Calculated results with some random noise added

approximate HSE06 gives a complex of Ga at a site normally held by Hf and a single Sc atom replacing Hf at nearest-neighbour separation in HfZrO4 in Pc (an ordered alloy) (remark: the host may rearrange around Ga_Hf–Sc_Hf(+1); a lower state of Ga_Hf–Sc_Hf(+1) may be missing; the host may rearrange around Ga_Hf(+1)) a binding energy (positive if they attract) (Ga_Hf(+1) + Sc_Hf(0) → Ga_Hf–Sc_Hf(+1)) of 0.98 eV.

approximate HSE06 predicts that Sb at a site normally held by Si directly beside the Sb-on-Si substitution in diamond cubic Si in Fd-3m has a reaction energy gain for Sb_Si(+1) + Sb_Si(+1) → Sb_Si–Sb_Si(+2) of -0.9 eV.

approximate HSE06 predicts that a vacancy left by a missing Al atom and Ge occupying one Al site on neighbouring sites in alpha-Al2O3 in R-3c (remark: Ge_Al–v_Al can rearrange into a lower defect; v_Al can rearrange into a lower defect) has a complex binding energy for total charge -1 of 1.88 eV.

approximate HSE06 predicts that the Al_B-Si_B pair in h-BN (remark: some electrons of Al_B(-2) may be the host's own) has a binding energy for E_F pinned at the conduction band's bottom of 0.17 eV.

approximate HSE06 gives the N_As substitutional defect and Li at an interstitial site side by side in ZB GaAs an equilibrium binding energy at the valence band's top of -0.43 eV.

approximate HSE06 gives Al on the Hf sublattice and an extra Li atom between lattice sites on neighbouring sites in monoclinic HfO2 a +1/0 transition level relative to the CBM (downward) of 5.39 eV.

approximate HSE06 gives Cl_O with a neighbouring V_O carrying total charge +1 in MgO in Fm-3m (rock-salt) (remark: At the highest saddle the closed shell isn't the lowest electronic state) a migration enthalpy (in all three dimensions) of 4.86 eV.

approximate r2SCAN predicts that C_int in charge state -2 in β-Si3N4 has a migration energy (along [0 0 1]) of 1.69 eV.

approximate hybrid DFT (HSE06) gives Mg on Si's site next to vanadium (V, which isn't a vacancy) on Si's site in 4H-SiC in P63mc (remark: at or just beyond a band edge in HSE06) a (3-/2-) thermodynamic transition level above the valence band edge of 3.22 eV.

approximate HSE06 gives carbon on the sulfur site next to molybdenum replacing a tungsten atom in 2H-WS2 a transition level below conduction band (-1/-2) of 0.19 eV.

approximate r2SCAN gives the Hf_Al-V_Al pair carrying total charge -2 in AlN (wurtzite) a migration energy (in all three dimensions) of 2.83 eV.

approximate HSE06 predicts that In on Ga's site next to interstitial Li in monoclinic Ga2O3 has a binding energy, neutral complex from neutral partners of -0.02 eV.

approximate r2SCAN predicts that the In interstitial, q = +3 in LiTaO3 (rhombohedral) has a diffusion barrier (within the (0 0 1) plane) of 3.56 eV.

approximate HSE06 predicts that one Hf atom in place of a host Zr atom with the O vacancy as its nearest neighbour in monoclinic ZrO2 has a E(0/-1) − E_VBM of 5.69 eV.

approximate HSE06 predicts that the Al_In-Mg_In pair in bixbyite In2O3 in Ia-3 (remark: the host may rearrange around Al_In–Mg_In(+1); the host may rearrange around Al_In–Mg_In(+2)) has a +2/+1 level relative to the VBM of 0.15 eV.

approximate HSE06 predicts that substitutional C on the S site and a single W atom replacing Mo on neighbouring sites in 2H-MoS2 in P63/mmc has a binding energy at E_F = the conduction band's bottom of -0.25 eV.